Estimated by a model fitted to DFT

## 4H silicon carbide (10-10) covered by orthorhombic scandium(III) sulfide (001)
estimated r2SCAN+rVV10 results
work of interfacial separation: 1.21 J/m^2

## orthorhombic Cu3Al(001) covered by cubic terbium monotelluride (100)
estimated r2SCAN+rVV10 results
work of interfacial separation: 1.43 J/m^2

## cubic TiIr3(100) covered by cubic LuIr2(100)
estimated r2SCAN+rVV10 results
work of interfacial separation: 5.14 J/m^2

## monoclinic hafnium trisulfide (001) covered by cubic vanadium nitride (100)
estimated r2SCAN+rVV10 results
remark: this method failed a lab check: work of separation
work of interfacial separation: 0.69 J/m^2

## cubic nickel(110) covered by orthorhombic chrome carbide (101)
estimated r2SCAN+rVV10 results
work of interfacial separation: 4.09 J/m^2

## Pm-3m MgPd(111) on Cmc21 Sr2Nb2O7(010)
estimated r2SCAN+rVV10 results
remark: this method failed a lab check: work of separation
work of interfacial separation: 1.2 J/m^2

## Fd-3m LiGa(111) on Pm-3n Nb3Au(100)
estimated r2SCAN+rVV10 results
work of interfacial separation: 2.32 J/m^2

## Fm-3m Au(100) on Fm-3m Ag(111)
estimated r2SCAN+rVV10 results
work of interfacial separation: 2.38 J/m^2

## cubic potassium auride oxide (100) covered by cubic tantalum(100)
estimated r2SCAN+rVV10 results
remark: this method failed a lab check: work of separation
work of interfacial separation: 1.03 J/m^2

## interface between titanium aluminide (101) and tungsten carbide-structured tantalum nitride (10−10)
estimated r2SCAN+rVV10 results
remark: this method has passed no lab check, and failed one on pairs that react
work of separation (WoS): 3.05 J/m^2

## CoAl(110) on RuO2(110) (rutile structure)
estimated r2SCAN+rVV10 results
remark: this method has passed no lab check, and failed one on pairs that react
work of separation (WoS): 3.07 J/m^2

## tetragonal zirconium silicon sulfide (001) covered by cubic aluminum(110)
estimated r2SCAN+rVV10 results
work of interfacial separation: 0.78 J/m^2